Predictions of a model fitted to DFT for possibly hypothetical materials (not first-principles results)

[ML-r2SCAN] Sr₆Ho₇Cd₅Sb₇Pt₁₄ in P6̄m2: B = 91 GPa
[ML-r2SCAN+rVV10] BaIrCu in P2₁/m: B = 38 GPa
[ML-r2SCAN] GdCo₄Sn₆ in I4̄2m: B = 108 GPa
[ML-r2SCAN] BaOsPF in P4/nmm: B = 89 GPa
[ML-r2SCAN+U] Cr₂(PSe₄)₃ in P4mm: B = 22 GPa
[ML-r2SCAN] GdRuB₄ in Pbam: B = 225 GPa
[ML-r2SCAN] MgInF₅ in I4/mmm: B = 100 GPa
[ML-r2SCAN] Y6NiAg3Sn4 in Cmcm: B = 74 GPa
[ML-r2SCAN] DyTaIn in P6̄2m: B = 92 GPa
[ML-r2SCAN] SrCa₇Ni₁₂P₁₆Rh₄ in P4₂/nnm: B = 118 GPa
[ML-r2SCAN] W₂SiB₂ in P4/mbm: B = 312 GPa
[ML-r2SCAN] Pd₄Au₃Mn₂ in C2/m: B = 155 GPa